Surrogate-model predictions

P6/mmm ThNi2(10-11) on C2/c Ta6S(001) by estimated r2SCAN+rVV10 => work of separation W_sep 3.8 J m⁻²
Y (0001)/Al2O3 (01−12) (corundum type) interface by estimated r2SCAN+rVV10 (remark: this method failed a lab check: a work of adhesion's change between two substrates) => work of separation W_sep 1.8 J m⁻²
Ru (10-10) on top of RbPrSe2 (10-14) by estimated r2SCAN+rVV10 (remark: this method failed a lab check: work of separation) => work of separation W_sep 1.8 J m⁻²
ScPO4 (110) on top of SiS2 (100) by estimated r2SCAN+rVV10 => work of separation W_sep 0.2 J m⁻²
Fm-3m YB12(110) on P21/c Pd7Se2(001) by estimated r2SCAN+rVV10 => work of separation W_sep 3 J m⁻²
SiTe2 (10-10) on top of PbTi3O7 (001) by estimated r2SCAN+rVV10 (remark: this method failed a lab check: work of separation) => work of separation W_sep 0.4 J m⁻²
NbSe2 (0001) on top of K2PtS2 (011) by estimated r2SCAN+rVV10 (remark: this method failed a lab check: work of separation) => work of separation W_sep 0.5 J m⁻²
P6/mmm LaZn5(0001) on Pm-3m TbMg(111) by estimated r2SCAN+rVV10 => work of separation W_sep 2.6 J m⁻²
Ni3B (001) on top of Cu2HgSiS4 (110) by estimated r2SCAN+rVV10 (remark: this method failed a lab check: work of separation) => work of separation W_sep 2.1 J m⁻²
CaAg (010) on top of RbTbSe2 (11-20) by estimated r2SCAN+rVV10 (remark: this method failed a lab check: work of separation) => work of separation W_sep 0.9 J m⁻²
Pm-3n V3Sn(100) on P4132 Ta3Al2C(100) by estimated r2SCAN+rVV10 => work of separation W_sep 4.8 J m⁻²
BaNb4O6 (001) on top of Pd3Sn (110) by estimated r2SCAN+rVV10 => work of separation W_sep 1.6 J m⁻²
Pm-3m FeNi3(110) on Pnma ThSe2(101) by estimated r2SCAN+rVV10 (remark: this method failed a lab check: work of separation) => work of separation W_sep 2.2 J m⁻²
Cu (100) on top of IrSi (011) by estimated r2SCAN+rVV10 => work of separation W_sep 3.1 J m⁻²
Pt2Si (100) on top of zinc-blende BN (110) by estimated r2SCAN+rVV10 (remark: this method failed a lab check: work of separation) => work of separation W_sep 1 J m⁻²
HoS (100) on top of K2S3 (100) by estimated r2SCAN+rVV10 (remark: this method failed a lab check: work of separation) => work of separation W_sep 0.7 J m⁻²
TaIr3 (100) on top of Bi2TeO6 (010) by estimated r2SCAN+rVV10 (remark: this method failed a lab check: work of separation) => work of separation W_sep 3.7 J m⁻²
YPt2 (100) on top of YbHg (110) by estimated r2SCAN+rVV10 => work of separation W_sep 2.7 J m⁻²
P-6m2 TaN(10-10) on R-3 La4Ti3O12(0001) by estimated r2SCAN+rVV10 (remark: this method failed a lab check: work of separation) => work of separation W_sep 0.7 J m⁻²
NiSi (111) on top of LiPd (10-10) by estimated r2SCAN+rVV10 => work of separation W_sep 3.3 J m⁻²
Co2MnGe (111) on top of Zr3Al3C5 (0001) by estimated r2SCAN+rVV10 => work of separation W_sep 3.8 J m⁻²
TmAu (110) on top of CoGa (111) by estimated r2SCAN+rVV10 => work of separation W_sep 3.3 J m⁻²
orthorhombic CaSnO3 (010) on top of CdZnTe2 (001) [zincblende (100)] by estimated r2SCAN+rVV10 => work of separation W_sep 0.9 J m⁻²
Fm-3m Pd(100) on Fm-3m CoSi2(111) by estimated r2SCAN+rVV10 => work of separation W_sep 4.1 J m⁻²
P63/mmc NbSe2(0001) on Fm-3m Rb2SnCl6(100) by estimated r2SCAN+rVV10 (remark: this method failed a lab check: work of separation) => work of separation W_sep 0.2 J m⁻²
YSi (010) on top of LiPd (10-10) by estimated r2SCAN+rVV10 => work of separation W_sep 3.1 J m⁻²
NiAl (110) on top of Bi12GeO20 (110) by estimated r2SCAN+rVV10 (remark: this method failed a lab check: work of separation) => work of separation W_sep 1.4 J m⁻²
TaIr3 (100) on top of PrHg (111) by estimated r2SCAN+rVV10 => work of separation W_sep 3.8 J m⁻²
TiO (001) on top of TmTl (100) by estimated r2SCAN+rVV10 => work of separation W_sep 2.9 J m⁻²
TbAs (100) on top of Ti3AlC2 (0001) by estimated r2SCAN+rVV10 => work of separation W_sep 2.5 J m⁻²
P21/m ZrS3(001) on C2/c BiO2(100) by estimated r2SCAN+rVV10 => work of separation W_sep 0.2 J m⁻²
TiO (201) on top of NiAl (110) by estimated r2SCAN+rVV10 => work of separation W_sep 2.3 J m⁻²